{"formula": "La2SiO5", "sg": "C2/c, No. 15", "case": "Zr_La center", "xc": "ML-r2SCAN with HSE06 band edges", "remark": "further charges may be stable", "(0/+1) thermodynamic transition level above the valence band edge [eV]": 5.42}
{"formula": "Sr3Bi2TeO9", "sg": "P-3c1", "xc": "ML-HSE", "optical dielectric constant": 4.38}
{"formula": "RuB2(110)/La(001) interface", "xc": "ML-r2SCAN+rVV10", "remark": "this method failed a lab check", "ideal work of separation (W_sep) [J/m^2]": 3.44}
{"formula": "Na2SrGeS4", "sg": "I-42m", "xc": "ML-r²SCAN", "optical dielectric constant": 4.28}
{"formula": "amorphous 81.9HfO2-6.4Ta2O5-11.7ZrO2 (mol%)", "xc": "ML-r²SCAN", "remark": "a learned potential made the glass", "low-frequency dielectric constant": 19.9}
{"formula": "Pd3Ir5", "sg": "Cmmm", "case": "(001) surface", "xc": "ML-r²SCAN", "surface energy γ [J/m^2]": 1.97}
{"formula": "V3S4", "sg": "P6_3/m, No. 176", "xc": "ML-GGA-PBEsol", "estimated energy band gap [eV]": 0.00}
{"formula": "La2Nd4Pt3S12O48", "sg": "P-1, No. 2", "xc": "ML-r2SCAN+rVV10", "remark": "4f levels left out", "estimated energy band gap [eV]": 2.79}
{"formula": "Sc6AgAl2", "sg": "P4_2/mnm, No. 136", "xc": "ML-GGA-PBEsol", "electrical resistivity at 300 K [μΩ cm]": 130}
{"formula": "a-Ga22S65Te13", "xc": "ML-r2SCAN+D3", "remark": "a learned potential made the glass", "estimated band gap excluding tail states [eV]": 1.22}
{"formula": "Sb4Hf3InO14", "sg": "R3m", "xc": "ML-r²SCAN", "shear modulus [GPa]": 69}
{"formula": "Pt4Zn4Ga3", "sg": "Immm", "xc": "ML-r²SCAN", "compression modulus [GPa]": 150}
{"formula": "(0001)-oriented Y4SeS2 surface", "sg": "R-3m, No. 166", "xc": "ML-r²SCAN", "work function [eV]": 3.69}
{"formula": "YMnAg6", "sg": "C2/m, No. 12", "xc": "ML-r²SCAN", "ΔEf [eV per atom]": -0.11}
{"formula": "amorphous Sb40Se27S33", "xc": "ML-r2SCAN+rVV10", "remark": "a learned potential made the glass", "Young's modulus of elasticity [GPa]": 19.6}
{"formula": "Zr2Ag in contact with c-BN(001)", "xc": "ML-r²SCAN", "interfacial energy per unit area (γ_int) [J/m^2]": 2.38}
{"formula": "YNi on AlGaN2(10-10)", "xc": "ML-r2SCAN with HSE06 band edges", "remark": "this method failed a lab check", "electron barrier height [eV]": 1.81}
{"formula": "(121)-oriented LuSc3N4 surface", "sg": "P2/c, No. 13", "case": "from the bulk band edges", "xc": "ML-HSE", "ionization potential [eV]": 4.07}
{"formula": "amorphous Ge65Y25Ta10 oxide", "xc": "an ML model of a learned potential", "ρ_mass [g/cm3]": 4.39}
{"formula": "Zn12Mo11SO48", "sg": "C2, No. 5", "xc": "ML-r2SCANh", "ΔEf [eV per atom]": -1.89}
{"formula": "CuHg2", "sg": "P312, No. 149", "xc": "ML-GGA-PBEsol", "shear modulus [GPa]": 15.4}
{"formula": "ordered Cd0.75Zn0.25Se", "sg": "P-43m, No. 215", "case": "Li_Zn center, in the growth that favours it most", "xc": "ML-r2SCAN+rVV10 with HSE06 band edges", "remark": "further charges may be stable", "ΔHf (EF = E_VBM + Eg/2) [eV]": 0.23}
{"formula": "Y13Si5B14", "sg": "Cccm", "case": "(001) surface", "xc": "ML-r²SCAN", "work function [eV]": 3.34}
{"formula": "Ba2Ag3GeH6O4F3", "sg": "Cm, No. 8", "xc": "ML-r²SCAN", "static k value": 10.5}
{"formula": "Cu2InP3", "sg": "Cc", "case": "(31-1) surface", "xc": "an ML model of the study of adsorption in HSE06+D4 (starting from r2SCAN's structures)", "OH adsorption energy (HSE06+D4) [eV]": -0.47}
{"formula": "TlNiAtO6", "sg": "P312, No. 149", "xc": "ML-r²SCAN", "shear modulus [GPa]": 50}
{"formula": "LiInBr4O12 (2L)", "xc": "ML-r2SCAN+rVV10", "remark": "this method failed a lab check", "interfacial work of separation [J/m^2]": 0.510}
{"formula": "junction between Al0.25Ga0.75As0.4375Sb0.5625 and InP grown on GaAs(001)", "xc": "ML-HSE06+SOC", "remark": "this method failed a lab check", "conduction band offset (InP relative to Al0.25Ga0.75As0.4375Sb0.5625) [eV]": -0.44}
{"formula": "Tl2InGaI4", "sg": "P2/m, No. 10", "xc": "ML-r2SCAN+rVV10", "mh* [mₑ]": 0.292}
{"formula": "MgF2(101)/Sn(100) interface", "xc": "ML-r2SCAN+rVV10 with HSE06 band edges", "electron barrier height [eV]": 3.08}
{"formula": "Ga2SnTe", "sg": "I-42d, No. 122", "xc": "ML-r2SCANh", "estimated energy band gap [eV]": 0.80}
{"formula": "HfNBr", "sg": "Pmmn", "xc": "ML-r²SCAN", "static k value": 14.6}